Approximate values: calculated results with some random noise added.

Property: electron barrier height shift; system: Si-site Sb at the junction of amorphous Ti₀.₅₀(Si,Ge)0.50 with Si₀.₅Ge₀.₅ (sample no. 7, layer 3, site no. 1, local environment: 3 Ge, 1 Si); approximate r2SCAN (VASP, relaxed) value: about -0.8 eV.
Our approximate r2SCAN (Ansatz, on VASP's structure) estimate of the electron barrier height shift for the tin dopant replacing silicon at site 1 of atomic plane 2 (coordinated by 4 Si) at the interface between silicon and amorphous Mo₀.₃₃Si₀.₆₇, sample 2 is -0.1 eV.
Note on the B dopant occupying Si site 4 in plane 2 of an amorphous Hf₀.₅₀Si₀.₅₀ contact to Si (2 Hf and 4 Si nearest neighbors, sample 3): electron barrier height shift with approximate HSE06+SOC is 0.23 eV.
For a system consisting of sample 4 of the Si₀.₅Ge₀.₅/amorphous Ti₀.₃₃(Si,Ge)0.67 junction with Si replaced by Sb at site 2 of plane 1 (neighbour shell of 2 Ti, 2 Ge and 2 Si), the approximate r2SCAN (VASP, relaxed) electron barrier height shift is -0.20 eV.
